Wherever a method is named below, the value is a machine-learned estimate of what it would give, not a calculation or measurement. Some random noise has been added.

Checked the estimated HSE06 E$_{bind}$ (neutral pair from neutral constituents, energy cost of separating the pair) for a Fe atom occupying a Ge lattice site complexed with the Fe interstitial in zinc-blende Si$_{0.5}$Ge$_{0.5}$ (F-43m, modeled as an ordered alloy) and got 1.6 eV.
For a system consisting of the Ni(111)/ZrN(110) interface with 1.1e15 F atoms per square centimetre (remark: not checked against measurements), the estimated r2SCAN work of separation after relaxation is about 0.2 J m⁻².
System: interstitial Ti at an interface site in the ErSb/Si(110) stack (remark: an idealized interface); functional: estimated r2SCAN; minimum segregation energy (interface minus semiconductor interior, at the most favourable site): -1.6 eV.
Entry for the Ptᵢ-Mo_Si associate in diamond cubic elemental silicon: estimated HSE06 binding energy of the complex (neutral pair from neutral constituents, positive = bound) = about 2.01 eV.
If estimated HSE06 is used for Na on Ge's site next to interstitial Li in zinc-blende SiGe (F-43m, an ordered alloy), the resulting pair binding energy for neutral pair from neutral constituents (energy released on pairing) is 1.69 eV.
The association energy (neutral defects, positive = bound) for the vacancy-Pt pair (V(O)–Pt(Sn)) in α-tin(II) oxide, according to estimated HSE06, is about 1.49 eV.
With exchange and correlation described by estimated HSE06, the pair binding energy (energy of the isolated neutral defects minus that of the neutral pair) for the Na adatom with an extra Na atom on the monolayer as its nearest neighbour in monolayer MoS₂ is 1.2 eV.
Using estimated HSE06, we find that the pair binding energy for neutral defects (> 0 is attractive) for the complex formed by H replacing Ge and Be replacing Si in zinc blende Si₀.₅Ge₀.₅ (an ordered alloy) is about 1.37 eV.
Result for the Al-Ni pair (Al_i–Ni_i) in diamond-cubic Ge, estimated HSE06 level, binding energy of the complex (positive if bound) for neutral pair from neutral constituents: about 1.1 eV.
Estimated r2SCAN predicts the relaxed separation work (lower of the values for leaving the impurity on the film or on the substrate) for W(110) on B-terminated HfB₂(0001) with F impurities at 5.9e14 cm⁻² trapped beneath the film (remark: not checked against measurements) to be 0.9 J m⁻².
The separation energy per unit area (after relaxation, impurity kept on the side that minimizes the energy) obtained with estimated r2SCAN for the interface between Ag(111) and Al-terminated Ti₂AlC(0001) containing 6.2e14 atoms/cm² of Cl (remark: not checked against measurements) is 0.3 J m⁻².
For Bi on Ge's site next to Sc on Ge's site in zinc-blende SiGe (F-43m, an ordered alloy), estimated HSE06 gives the binding energy (neutral pair from neutral constituents, positive = bound) as 1.2 eV.
For a defect pair of a vanadium interstitial defect and a gallium-for-boron substitution in hexagonal boron nitride, estimated HSE06 gives the complex binding energy (positive = bound) for neutral pair from neutral constituents as 1.41 eV.
System: a pair made of hydrogen replacing phosphorus and molybdenum replacing indium in ZB indium(III) phosphide; functional: estimated HSE06; binding energy (positive if they attract) (between neutral defects): about 0.1 eV.
In the estimated HSE06 description of the tungsten–palladium complex (WGe–PdGe) in zinc-blende SiGe (alloy with ordered site occupancy), the pairing energy (neutral defects, positive means attraction) is 0.92 eV.
Next is Mg on the Si sublattice at the interface between C₄₉-TiSi₂ and SiGe(001) (remark: an idealized interface), where estimated r2SCAN puts the segregation energy (final minus initial energy as the dopant leaves the semiconductor interior for the best interface site) at -1.5 eV.
In the case of the Nb(110)/HfSiO₄(101) boundary decorated with an amount of Si equivalent to 0.55 ML (remark: this method failed a lab check: a work of adhesion's change between two substrates), the relaxed separation work from estimated r2SCAN+rVV10 is about 1.4 J m⁻².
